Estimates, from a fitted model

# ML-estimated static dielectric constant; ML-estimated fusion temperature [kelvins]
Zn0.92Ca0.08O is 9.0 1908
SrZr2PbO6 is 67 2193
EuLuO<sub>3</sub> is 20.1 2503
Bi<sub>2</sub>B<sub>4</sub>S<sub>9</sub> is 14.8 842
Be<sub>0.2</sub>Mg<sub>0.8</sub>O is 9.8 2480
ErTeO<sub>3</sub> is 13.4 1551
B3Ba2Mg4P7 is 13.9 1430
EuAgO<sub>2</sub> is 11.4 1806